Estimates for ideal, clean interfaces

ML-r²SCAN+rVV10 gives Fm-3m LaSe(100) on Pmc21 AlGaN2(010) [wurtzite (10-10)] (remark: this method failed a lab check: work of separation) a work of separation per unit area of 1.47 J m-2.

ML-r²SCAN+rVV10 gives Cmcm SrSn(010) on top of Fm-3m Rb$_{2}$Se(110) (remark: this method failed a lab check: work of separation) a work of separation per unit area of 0.44 J m-2.

ML-r²SCAN+rVV10 predicts that P4132 Ta3Al2C(100) on Fm-3m Pt(100) has a work of separation per unit area of 5.54 J m-2.

ML-r²SCAN+rVV10 gives P4/nmm TaMoN(001) on top of I-42m Cu$_{2}$CdGeTe$_{4}$(001) (remark: this method failed a lab check: work of separation) a work of separation per unit area of 1.13 J m-2.

ML-r²SCAN+rVV10 gives Pm-3m CsCl(110) on Pna21 CdP2(100) a work of separation per unit area of 0.33 J m-2.

ML-r²SCAN+rVV10 gives Pm-3m MgAu(110) on Pnma Ru2Si(010) a work of separation per unit area of 2.77 J m-2.

ML-r²SCAN+rVV10 gives Fm-3m Pd(111) on top of P2$_{1}$/c MoO$_{2}$(010) a work of separation per unit area of 1.75 J m-2.

ML-r²SCAN+rVV10 predicts that I4/mmm CaO$_{2}$(001) on top of P-3m1 Mg$_{3}$Sb$_{2}$(10-11) has a work of separation per unit area of 0.65 J m-2.

ML-r²SCAN+rVV10 gives Fm-3m DyH$_{2}$(110) on top of Fm-3m Rb$_{2}$SnCl$_{6}$(110) (remark: this method failed a lab check: work of separation) a work of separation per unit area of 1.11 J m-2.

ML-r²SCAN+rVV10 predicts that P6$_{3}$/mmc Sr(0001) on top of P-3m1 Er$_{2}$O$_{2}$Se(0001) (remark: this method failed a lab check: work of separation) has a work of separation per unit area of 1.13 J m-2.

ML-r²SCAN+rVV10 gives Fm-3m Pd(110) on P21/c Pt5Se4(001) a work of separation per unit area of 2.18 J m-2.

ML-r²SCAN+rVV10 gives P6$_{3}$/mmc V$_{2}$AlC(10-10) on top of Cmcm ScSi(010) a work of separation per unit area of 1.71 J m-2.

ML-r²SCAN+rVV10 gives I4/mmm Sr$_{3}$Ti$_{2}$O$_{7}$(001) on top of Fm-3m LiI(100) a work of separation per unit area of 0.39 J m-2.

ML-r²SCAN+rVV10 predicts that Fm-3m Au(100) on top of C2/c Pd$_{5}$B$_{2}$(201) has a work of separation per unit area of 2.86 J m-2.

ML-r²SCAN+rVV10 gives P-3m1 Ag2F(10-10) on P42/mnm MgF2(101) (remark: this method failed a lab check: work of separation) a work of separation per unit area of 0.79 J m-2.

ML-r²SCAN+rVV10 predicts that Fm-3m Pt(110) on top of Im-3m W(100) has a work of separation per unit area of 6.28 J m-2.

ML-r²SCAN+rVV10 gives R-3c Ni$_{3}$C(10-14) on top of P2$_{1}$/c Pt$_{5}$Se$_{4}$(001) a work of separation per unit area of 2.87 J m-2.

ML-r²SCAN+rVV10 gives Fm-3m TaN(100) on top of I4/mcm RbN$_{3}$(001) (remark: this method failed a lab check: work of separation) a work of separation per unit area of 0.91 J m-2.

ML-r²SCAN+rVV10 gives P21/m Pt6Si5(001) on Cmcm ScSi(010) a work of separation per unit area of 2.99 J m-2.

ML-r²SCAN+rVV10 predicts that Pm-3m LiTl(111) on top of P6$_{3}$/mmc Ti(10-10) has a work of separation per unit area of 2.28 J m-2.

ML-r²SCAN+rVV10 gives P6222 NbSi2(0001) on P4/mbm Nb3Si2(100) a work of separation per unit area of 3.7 J m-2.

ML-r²SCAN+rVV10 predicts that P42/mnm V8N(100) on P4/nmm BiOBr(001) (remark: this method failed a lab check: work of separation) has a work of separation per unit area of 1.44 J m-2.

ML-r²SCAN+rVV10 gives P-1 Fe$_{3}$Al$_{2}$Si$_{3}$(001) on top of P-3m1 La$_{2}$O$_{3}$(0001) a work of separation per unit area of 1.55 J m-2.

ML-r²SCAN+rVV10 gives P-3m1 MgBe$_{2}$N$_{2}$(0001) on top of P6$_{3}$/mmc WSe$_{2}$(0001) a work of separation per unit area of 0.35 J m-2.